{"formula": "MoZn₆Cu", "sg": "P4/mmm", "xc": "ML-r2SCAN", "G-modulus [GPa]": 57}
{"formula": "calcium arsenide", "sg": "P6₃22", "case": "(202̄1) facet", "xc": "ML-r2SCAN", "VBM depth below vacuum [eV]": 3.53}
{"formula": "LaRu₄B₄", "sg": "P4₂/n", "case": "neutral ruthenium vacancy defect (Vac_Ru), Ru-rich", "xc": "ML-r2SCAN", "E_form [eV]": 2.64}
{"formula": "cubic Nb(110) on cubic PbSe(110), lattice match 2", "xc": "ML-r²SCAN+rVV10 with HSE06 band edges", "remark": "this method failed a lab check", "n-type Schottky barrier height [eV]": -0.26}
{"formula": "Ni₂ZnWO₆", "sg": "Imm2", "case": "(101) facet", "xc": "ML-r2SCAN", "VBM depth below vacuum [eV]": 5.54}
{"formula": "ordered HgSiSb₁.₅P₀.₅", "sg": "C2", "xc": "ML-HSE06", "predicted VBM–CBM gap [eV]": 0.30}
{"formula": "FeCo₃Ga₂", "sg": "P3̄m1", "case": "(101̄3) facet", "xc": "ML-r2SCAN", "electron work function [eV]": 4.64}
{"formula": "Mg4Se3Te", "sg": "P-43m", "case": "(110) surface", "xc": "ML-r²SCAN+rVV10", "γ_surf [J/m²]": 0.59}